Estimates only: a machine-learned model predicted what each named method would give, and no value below is a calculation or measurement. Some random noise has been added.

Modelling the Y(0001)/ε-TaN-type TaN(10-11) boundary decorated with Mn at 1.58 monolayer coverage (remark: not checked against measurements) with estimated r2SCAN, one finds that the relaxed work of adhesion is 3.6 J/m2.
Density functional theory with estimated r2SCAN puts the segregation energy for one Pd atom in an interstitial position where Ru meets Si(110) (remark: an idealized interface) at -2.4 eV.
In this work, the relaxed work of separation for a layer of Mo(110) on a substrate of Ta3N5(110) (pseudobrookite structure) with Cl at 5.3 atoms per nm² sandwiched between them (remark: not checked against measurements) at the estimated r2SCAN level is about 0.01 J/m2.
Q: What is the estimated r2SCAN segregation energy (best interface site versus semiconductor bulk, negative values favour pile-up) for the N-on-Si substitution at the interface that Si(001) forms with Pt3In (remark: an idealized interface)? A: about -2.5 eV.
The short answer is that the estimated r2SCAN bulk-to-interface segregation energy for the Ti_i defect where Ta meets Si(001) (remark: an idealized interface) is -2.7 eV.
For the pair dissociation energy (energy needed to split the neutral pair into isolated neutral defects) of a single Au atom replacing Mo and a single vanadium adatom on neighbouring sites in monolayer MoSe2, estimated HSE06 yields about 2.94 eV.
For a system consisting of the 1NN complex of the V_Si defect with the Al-on-Zr substitution in zircon, ZrSiO4, the estimated HSE06 binding energy (separated minus paired, all defects neutral) is 1.28 eV.
The separation energy per unit area (after relaxation, impurity kept on the side that minimizes the energy) for the Pt(001)/In2O3(0001) (corundum structure) stack with C at a dose of 1.1e15 cm^-2 between the layers (remark: this method failed a lab check: a work of adhesion's change between two substrates), according to estimated r2SCAN+rVV10, is 1.8 J/m2.
Turning to a single Zn interstitial adjacent to one Ca atom in place of a host Ge atom in germanium, the estimated HSE06 binding energy (cost of moving the two defects far apart, all species neutral) amounts to 2.2 eV.
